To the reader: each result here is what a machine-learned model estimates the named functional would give, not a calculation or measurement. Some random noise has been added.

In this work, the segregation energy (energy change on moving the dopant from inside the semiconductor to its most stable interface site) for an interface between amorphous Al0.6Si0.4O1.7 and Si(001) containing an interstitial Ru atom (remark: an idealized interface; a learned potential made the glass) at the surrogate r2SCAN level is about -0.5 eV.
Density functional theory with surrogate HSE06 puts the association energy (energy released on pairing, with all species neutral) for the La_Ge substitutional defect as a nearest neighbour of Mn at an interstitial site in SiGe at about 2.2 eV.
Next is an extra H atom between lattice sites as a nearest neighbour of the H_Ge substitutional defect in SiGe, ordered as zinc blende (the real alloy is random), where surrogate HSE06 puts the binding energy (neutral pair relative to its separate neutral parts, positive if bound) at about 2.2 eV.
Checked the surrogate r2SCAN segregation energy (best interface site versus semiconductor bulk, negative values favour pile-up) for an extra Cr atom between lattice sites at the interface of Ru2Si on Ge(110) (remark: an idealized interface) and got -3.5 eV.
Applied to TiN(001) on FeB-type TiB(210) with an amount of S equivalent to 0.44 ML between them (remark: not checked against measurements), surrogate r2SCAN gives the impurity-modified work of separation as 0.60 J/m2.
